In place of calculations or measurements, all entries below give a machine-learned model's estimate of what the named method would yield. Some random noise has been added.

For reference, the surrogate r2SCAN+rVV10 work of separation (relaxed, with the impurity staying on whichever surface gives the lower energy) for a layer of Cu3Au(111) on a substrate of rock salt-type SrO(001) with 11.4 P atoms per square nanometre sandwiched between them (remark: this method failed a lab check: a work of adhesion's change between two substrates) is about 1.00 J/m2.
When Sb on the Si sublattice immediately neighbouring the Mo-on-Si substitution in silicon is treated with surrogate HSE06, the defect binding energy (pair and separate parts all uncharged, positive means bound) is about 1.17 eV.
The incremental binding energy (separate cluster and interstitial minus the combined complex, all neutral) for a vacancy with four In on neighbouring lattice sites in silicon after capturing interstitial Ti, according to surrogate HSE06, is 1.3 eV.
The surrogate HSE06 number for the neutral-pair binding energy (positive when the pair is more stable than its separate neutral parts) of the nearest-neighbour configuration of the Cu_i defect and Zn substituting for Si in SiGe (F-43m) is about 1.5 eV.
The neutral-state binding energy for Te at a site normally held by Ge directly beside Be occupying one Ge site in germanium, according to surrogate HSE06, is about 2.1 eV.
Applied to a single Co interstitial in the first coordination shell of Ni substituting for Hf in hafnon, HfSiO4, surrogate HSE06 gives the binding energy (neutral pair relative to its separate neutral parts, positive if bound) as 7.96 eV.
For Se at a site normally held by O and the Pd_i defect in adjacent positions in the quartz-type GeO2 lattice, surrogate HSE06 gives the neutral complex binding energy as 0.47 eV.
Within the surrogate r2SCAN approximation, the energy of segregation (dopant at the optimal interface site minus dopant in the semiconductor) for an interface between TiGa3 and Si(001) containing one Mg atom in place of a host Si atom (remark: an idealized interface) takes the value -2.53 eV.
The table lists the surrogate r2SCAN segregation energy (dopant energy at the best interface site minus that inside the semiconductor) for an extra Ag atom between lattice sites at the interface of ScGe on Ge(001) (remark: an idealized interface) as -0.7 eV.
Using surrogate r2SCAN, we find that the relaxed work of separation for the Sn(100)/TiSi2(010) (C54 structure) interface with 4.9 N atoms per square nanometre (remark: not checked against measurements) is 0.8 J/m².
Surrogate r2SCAN+rVV10 predicts the interfacial work of separation for an overlayer of Mo(110) on TaN-ended ε-Fe2N-type Ta2N(11-21) with 3/4 ML of Ti at the buried interface (remark: this method has passed no lab check, and failed one on pairs that react) to be 4.8 J/m².
Note that the surrogate r2SCAN+rVV10 interfacial work of separation for Na(110) bonded to ZrO2(210) (polar orthorhombic hafnia structure) with an amount of O equivalent to 0.89 ML in between (remark: this method failed a lab check: a work of adhesion's change between two substrates) is 0.7 J/m².
With surrogate r2SCAN, the interfacial work of separation (both surfaces relaxed, impurity retained by the one that binds it more strongly) for Mo(110) bonded to HfO2(001) (tetragonal zirconia structure) with 6.3 O atoms per square nanometre in between (remark: not checked against measurements) is 1.57 J/m².
With the surrogate r2SCAN+rVV10 functional, the impurity-modified work of separation for Ir(001) on Ta2O5(110) (B-type pentoxide structure) with 4.1e14 B atoms per square centimetre trapped beneath the film (remark: this method failed a lab check: a work of adhesion's change between two substrates) works out to 1.5 J/m².
In this work, the interfacial work of separation (both surfaces relaxed, impurity retained by the one that binds it more strongly) for Al(111) on B-ended ZrB2(0001) (aluminium diboride structure) with 3/4 ML of Cl trapped beneath the film (remark: not checked against measurements) at the surrogate r2SCAN level is about 0.3 J/m².
With exchange and correlation described by surrogate r2SCAN, the dopant segregation energy (best interface site relative to the semiconductor interior, negative if the interface is preferred) for the Cr/SiGe(110) interface with interstitial Na (remark: an idealized interface) is about -1.0 eV.
Surrogate r2SCAN predicts the minimum segregation energy (interface minus semiconductor interior, at the most favourable site) for interstitial Fe at the Si(111) face beneath a layer of Sc5Si3 (remark: an idealized interface) to be -3.0 eV.
We consider an interstitial Sc atom bound to the SnV cluster in Si, for which the surrogate HSE06 incremental binding energy (separate cluster and interstitial minus the combined complex, all neutral) is about 2.9 eV.
